1. calcium iron ruthenium oxide CaFeRuO₄ (P4₁22), T = 300 K: ML-r2SCAN+U Γ_4ph as a percentage of Γ_total for heat-carrying phonons 3.6
2. BaLa2MgS5 (I4/mcm), at 300 K: ML-DFT (r2SCAN) Γ_4ph as a percentage of Γ_total for heat-carrying phonons 11
3. calcium fluoride (Fm3̄m), T = 300 K: ML-DFT (r2SCAN) Γ_4ph as a percentage of Γ_total for heat-carrying phonons 11
4. LiSbS₂ (Pnma), T = 300 K: ML-r2SCAN+rVV10 Γ_4ph as a percentage of Γ_total for heat-carrying phonons 12
5. cadmium bromide (R3̄m), T = 300 K: ML-r2SCAN+U+rVV10 Γ_4ph as a percentage of Γ_total for heat-carrying phonons 10
6. magnesium silicon arsenide (I4̄2d), T = 300 K: ML-DFT (r2SCAN) Γ_4ph as a percentage of Γ_total for heat-carrying phonons 10
7. Bi₂OS₂ (P4/nmm), T = 300 K: ML-r2SCAN+rVV10 Γ_4ph as a percentage of Γ_total for heat-carrying phonons 12
8. In₃NS₃ (Pnma), T = 300 K: ML-DFT (r2SCAN) Γ_4ph as a percentage of Γ_total for heat-carrying phonons 13
9. Po₆TeSe₂O₂₁ (Pna2₁), T = 300 K: ML-r2SCAN+rVV10 Γ_4ph as a percentage of Γ_total for heat-carrying phonons 15
10. magnesium niobium selenide Mg₃NbSe₄ (C2), T = 300 K: ML-DFT (r2SCAN) Γ_4ph as a percentage of Γ_total for heat-carrying phonons 8
11. CsAsS₃ (P2₁), T = 300 K: ML-DFT (r2SCAN) Γ_4ph as a percentage of Γ_total for heat-carrying phonons 14
12. sodium gadolinium palladium fluoride NaGdPd₂F₈ (I422), T = 300 K: ML-DFT (r2SCAN) Γ_4ph as a percentage of Γ_total for heat-carrying phonons 11
13. double perovskite Ca₂FeSbO₆, T = 300 K: ML-r2SCAN+U Γ_4ph as a percentage of Γ_total for heat-carrying phonons 7
14. Ca9Mg3Fe4N12 (P42nm), at 300 K: ML-DFT (r2SCAN) Γ_4ph as a percentage of Γ_total for heat-carrying phonons 7
15. Tl2Zn3Ge3As6P10 (I-43m), at 300 K: ML-DFT (r2SCAN) Γ_4ph as a percentage of Γ_total for heat-carrying phonons 18
16. BaNi6P4SeO16 (C2/m), at 300 K: ML-r2SCAN+rVV10 Γ_4ph as a percentage of Γ_total for heat-carrying phonons 8
17. La₂TeS₂ (Cmc2₁), T = 300 K: ML-DFT (r2SCAN) Γ_4ph as a percentage of Γ_total for heat-carrying phonons 7
18. calcium cadmium antimonide Ca₂CdSb₂ (Pnma), T = 300 K: ML-r2SCAN+rVV10 Γ_4ph as a percentage of Γ_total for heat-carrying phonons 14
19. NaSc7Ta4Se2S20 (P21), at 300 K: ML-DFT (r2SCAN) Γ_4ph as a percentage of Γ_total for heat-carrying phonons 8
20. MgPoTeO₆ (P4₂nm), T = 300 K: ML-DFT (r2SCAN) Γ_4ph as a percentage of Γ_total for heat-carrying phonons 4.4
21. Ba₂Co(BO₃)₂ (P1̄), T = 300 K: ML-r2SCAN+U Γ_4ph as a percentage of Γ_total for heat-carrying phonons 12
22. lanthanum titanium oxide LaTi₃O₆ (P2₁2₁2₁), T = 300 K: ML-r2SCAN+U Γ_4ph as a percentage of Γ_total for heat-carrying phonons 3.8
23. sodium thorium tungsten oxide Na₂ThWO₆ (Fddd), T = 300 K: ML-DFT (r2SCAN) Γ_4ph as a percentage of Γ_total for heat-carrying phonons 14
24. K₂NaTa₂NbO₉ (P1̄), T = 300 K: ML-DFT (r2SCAN) Γ_4ph as a percentage of Γ_total for heat-carrying phonons 13